# Machine-learning estimates for real and hypothetical materials

When K2CoSe2 (Ibam) is calculated with ML-r2SCAN+rVV10, the CBM effective mass is 11.0 m₀.
We ran ML-r2SCAN on Cs3KTc2O8 (C2/m) and found that its CBM effective mass is 6.3 m₀.
We ran ML-r2SCAN+rVV10 on tetragonal TlAgZnSiS₄ (I4̄) and found that its CBM effective mass is 0.48 m₀.
When CsRbRhF6 (P312) is calculated with ML-r2SCAN, the CBM effective mass is 29 m₀.
When orthorhombic RbLaMgTe₃ (Cmcm) is calculated with ML-r2SCAN+rVV10, the CBM effective mass is 0.70 m₀.
When triclinic Sr₉B₃Sb₃H₅C₄N₉ (P1̄) is calculated with ML-r2SCAN+rVV10, the CBM effective mass is 0.89 m₀.
When monoclinic LiLa₂O₂(AsO₄) (C2) is calculated with ML-r2SCAN, the CBM effective mass is 0.66 m₀.
When RbLi4AlO4 (P21/c) is calculated with ML-r2SCAN, the CBM effective mass is 0.52 m₀.
When CuGa3O6 (C2/m) is calculated with ML-r2SCAN, the CBM effective mass is 5.2 m₀.
When Nb10MoP5O40F (P-1) is calculated with ML-r2SCAN, the CBM effective mass is 2.23 m₀.
When monoclinic Rb₃WO₃F₃ (P2₁) is calculated with ML-r2SCAN, the CBM effective mass is 4.4 m₀.
We ran ML-r2SCAN+U on monoclinic Ti₁₇O₂₄Bi₆ (C2) and found that its CBM effective mass is 2.8 m₀.
When orthorhombic Y₂GeS₅ (Pbam) is calculated with ML-r2SCAN, the CBM effective mass is 0.244 m₀.
We ran ML-r2SCAN+U on monoclinic Ta₄MnWO₁₅ (Pc) and found that its CBM effective mass is 1.96 m₀.
When triclinic B₂₁H₁₄Br₂O₂ (P1̄) is calculated with ML-r2SCAN+rVV10, the CBM effective mass is 5.7 m₀.
When triclinic Ag₂Te₄O₁₁ (P1̄) is calculated with ML-HSE06 with spin-orbit coupling where it matters, the CBM effective mass is 0.98 m₀.